Provenance: each value below was estimated by a machine-learned model emulating the named method, and none was calculated or measured. Some random noise has been added.

What does ML-predicted HSE06 give for the defect-defect binding energy of Ta at an interstitial site paired with interstitial Ru at nearest-neighbour distance in AlAs (F-43m) (remark: all defects neutral)? 1.4 eV.
What does ML-predicted HSE06 give for the association energy (energy released on pairing, with all species neutral) of P substituting for S adjacent to Li substituting for Zn in zinc-blende ZnS? 0.6 eV.
Question: For Bi occupying one S site in the first coordination shell of one Cl atom adsorbed on the sheet in monolayer MoS2 (remark: all defects neutral), what is the defect-pair binding energy in ML-predicted HSE06? Answer: 1.52 eV.
Turning to a single Ca atom replacing Zn next to F occupying one O site in ZnO, the ML-predicted HSE06 defect-pair binding energy (all species neutral, positive for attraction) amounts to 0.9 eV.
